Machine-learning estimates for known or invented materials:

Crystal & Symmetry & Functional & Hole density of states mass [m_e] \\
\hline
Cs3Nd3Cd3Te10As8Se11 & P-1 & ML-r2SCAN+rVV10 & 1.97 \\
NpAcK2O6 & P2_1/c & ML-DFT-r2SCAN & 5.3 \\
InMg2F8 & P-1 & ML-r2SCAN+rVV10 & 11.3 \\
C16H28Mg3As2O24 & P-1 & ML-r2SCAN+rVV10 & 11.4 \\
NpRbCsP3 & C2/c & ML-r2SCAN+rVV10 & 3.11 \\
Ca4Ge2SeS5 & I4 & ML-DFT-r2SCAN & 1.52 \\
Ba2As2O5 & Ima2 & ML-DFT-r2SCAN & 1.97 \\
Mn3NpO10 & P-1 & ML-r2SCAN+U & 6.8 \\
orthorhombic TiDy2O5 & - & ML-DFT-r2SCAN & 5.2 \\
RaSr2F6 & I4/mmm & ML-DFT-r2SCAN & 12.6 \\
MgPb2Cl6 & P-3 & ML-r2SCAN+rVV10 & 5.6 \\
C12H12Ag2O14Rb2 & Pc & ML-r2SCAN+rVV10 & 9.8 \\
IrCu2MgO10Se2 & P1 & ML-DFT-r2SCAN & 5.8 \\
Se2B7 & P-1 & ML-r2SCAN+rVV10 & 2.05 \\
(PH4)2Ge7O15 & C2/c & ML-DFT-r2SCAN & 8.8 \\
C10H8F3NO3S & P21 & ML-r2SCAN+rVV10 & 10.7 \\